# Learned estimates of DFT results for known or invented materials

monoclinic AgAsOF4 in P21/c, No. 14 | ML-optB88-vdW | predicted band gap: 1.60 eV
amorphous Si26As9Se65 | an ML model of a learned potential | density: 3.25 g/cm³
amorphous Sb42Se30Si20Ga8 | ML-r2SCAN+D3 (remark: a learned potential made the glass) | formation energy: -0.09 eV/atom
Zn3Tl2S6 bilayer | ML-r2SCAN+rVV10 (remark: this method failed a lab check) | work of separation: 0.425 J/m²
monolayer PbI2 on TiN(100) | ML-r2SCAN+rVV10 with HSE06 band edges (remark: this method failed a lab check) | electron barrier: -0.59 eV
CsTe2SiAsP2 in C2/m | ML-r2SCAN+rVV10 | formation energy: -0.32 eV per atom
amorphous Co62Hf21Ni17 | ML-r²SCAN (remark: a learned potential made the glass) | formation energy: -0.09 eV/atom
monoclinic Cu2GaAlSe2Te2 in C2, No. 5, Te vacancy defect (VTe) | ML-DD-RSH-CAM (remark: further charges may be stable) | transition level above valence band (0/-1): 1.23 eV
CoIn(BO3)2 in R-3 | ML-r2SCAN+U | formation energy: -2.14 eV per atom
β-gallia-type Ga2O3(100)/Zn(0001) interface | ML-r2SCAN+rVV10 (remark: this method failed a lab check) | work of separation: 0.49 J/m²
monoclinic cesium nickel protactinium sulfide (Cs2Ni2PaS4) in C2/m, No. 12 | ML-r²SCAN | bulk modulus: 42.9 GPa
triclinic strontium magnesium molybdate in P1, No. 1 | ML-HSE06 | predicted band gap: 3.55 eV
monoclinic NaMg2Al6AsSi6O19(BO3)3(OH)3 in Cm, No. 8 | ML-HSE06 | predicted band gap: 6.13 eV
cubic NaCl(100) with a cubic Ta3Al2C(110) overlayer | ML-r2SCAN+rVV10 with HSE06 band edges (remark: this method failed a lab check) | electron barrier: 1.89 eV
amorphous Sb41S33Ge16Ga10 | ML-r2SCAN+D3 (remark: a learned potential made the glass) | predicted gap without tail states: 1.24 eV
amorphous Si0.79B0.13La0.08O1.09N0.54 | ML-r2SCAN with HSE06's shift (remark: a learned potential made the glass; this method failed a lab check) | predicted Tauc gap: 5.30 eV
KTaO3–LaGa0.75Sc0.25O3 heterointerface grown on CaHf0.5Sn0.5O3(001) | an ML model of a dielectric-dependent hybrid+SOC (remark: this method failed a lab check) | hole barrier from the first layer into the second: -0.07 eV
LaOBr(001)/Bi(0001) interface | ML-r2SCAN+rVV10 (remark: this method failed a lab check) | work of separation: 0.22 J/m²
(101)-oriented tetragonal yttrium disilicate surface in P43212, No. 96 | ML-r2SCAN+rVV10 | surface energy: 1.58 J/m²
amorphous Ge27Se32Te41 | ML-r2SCAN+rVV10 (remark: a learned potential made the glass) | formation energy: -0.05 eV/atom
CeCr2B6 in I-4 | ML-r²SCAN | resistivity at 300 K: 47 μΩ cm
WO3(001)/Cd(0001) interface | ML-r2SCAN+rVV10 with HSE06 band edges | electron barrier: 0.30 eV
β-Al0.5In0.5GaO3–β-Al1.5In0.25Ga0.25O3 heterointerface grown on β-Ga2O3(010) | an ML model of a dielectric-dependent hybrid+SOC (remark: this method failed a lab check) | electron barrier from the first layer into the second: 1.10 eV
tetragonal zinc beryllium selenide (Zn4BeSe5) in I-4, No. 82 | ML-GW (G₀W₀@r2SCAN) | predicted band gap: 3.25 eV
triclinic Ca2Mg(AsO4)2 in P-1, No. 2 | ML-HSE06 | predicted band gap: 5.65 eV
Ba0.5Pb0.5Hf0.75Sn0.25O3/LaAl0.5Y0.5O3 on SrHfO3(001) | an ML model of a dielectric-dependent hybrid+SOC (remark: this method failed a lab check) | hole barrier from the first layer into the second: 0.24 eV
HfO2 covered by largely disordered CaV, with 4.5 O/nm² at the interface | ML-r²SCAN (remark: a learned potential made the glass) | unrelaxed work of separation: 3.29 J/m²
Si-terminated CoSi(111)/Ce(111) interface | ML-r2SCAN+rVV10 (remark: this method failed a lab check) | work of separation: 3.68 J/m²
NaZn5Ru2 in I4/mmm | ML-r²SCAN | predicted band gap: 0.00 eV
tetragonal strontium zirconium nitride (SrZrN2) in P4/nmm, No. 129 | ML-r²SCAN | static dielectric constant: 27.4
hexagonal hafnium cadmium arsenide (Hf2CdAs) in P63/mmc, No. 194 | ML-r²SCAN | shear modulus: 50 GPa
orthorhombic praseodymium titanium oxide (Pr2Ti3O9) in Pnma, No. 62, Ti–Pr antisite pair, charge: 0 | ML-r²SCAN | energy to exchange two nearby atoms: 3.18 eV